# Learned estimates of DFT results for materials that may not exist (not calculations)

The (0001) surface of AuSr (P6_3/mmc, hexagonal) was studied in ML-r²SCAN+rVV10, where its work function Φ equals 2.64 eV.
The (001) surface of AsInV (I4/mmm, tetragonal) was studied in ML-r²SCAN, where its work function Φ equals 3.91 eV.
The (010) surface of Co13Ir2 (C2/m, monoclinic) was studied in ML-r²SCAN, where its work function Φ equals 4.81 eV.
Within ML-r²SCAN+rVV10, the (112) surface of ScPBi (P4/nmm) is found to have a work function Φ of 4.27 eV.
The (11-1) surface of Ba3GaZn2 (C2/c, monoclinic) was studied in ML-r²SCAN, where its work function Φ equals 2.21 eV.
Within ML-GGA-PBEsol, the (331) surface of Au4Ba6Be3Ga7Ti2 (F-43m, cubic) is found to have a work function Φ of 2.79 eV.
Within ML-r²SCAN, the (120) surface of Pd13Cu2 (P-1) is found to have a work function Φ of 5.14 eV.
The (10-11) surface of B6MoTiV (P6mm, hexagonal) was studied in ML-r²SCAN, where its work function Φ equals 4.43 eV.
Within ML-r²SCAN, the (10-12) surface of Co3La2Si (P-3m1, trigonal) is found to have a work function Φ of 2.88 eV.
Within ML-r²SCAN, the (100) surface of CeOsSi3 (I4mm) is found to have a work function Φ of 4.08 eV.
The (01-111) surface of Hf4N7TlZr2 (R-3m, rhombohedral) was studied in ML-r²SCAN, where its work function Φ equals 2.93 eV.
The (11-20) surface of GaMg3Rh4 (R-3m, rhombohedral) was studied in ML-r²SCAN, where its work function Φ equals 4.36 eV.